# Properties predicted by machine learning for known or invented materials

## Sb₄LiS₂ [Cmcm]
ML-r2SCAN meta-GGA results
interband ε2 (1.5 eV): 16

## La₆In₂ON [Fm-3m]
ML-r2SCAN meta-GGA results
interband ε2 (1.5 eV): 32

## CaLa₄CuPd₁₇ [Aea2]
ML-r2SCAN meta-GGA results
interband ε2 (1.5 eV): 24

## ScCu₃P₂ [P4/mmm]
ML-r2SCAN meta-GGA results
interband ε2 (1.5 eV): 21

## NdMn2P2 [Pmm2]
ML-r2SCAN meta-GGA results
interband ε2 (1.5 eV): 17

## VBi₂Mo [Immm]
ML-r2SCAN meta-GGA results
interband ε2 (1.5 eV): 26

## YAg₂As₃Rh₃ [P-1]
ML-r2SCAN meta-GGA results
interband ε2 (1.5 eV): 20

## Ca₅Ti₆In₆Au₁₉ [P-3m1]
ML-r2SCAN meta-GGA results
interband ε2 (1.5 eV): 26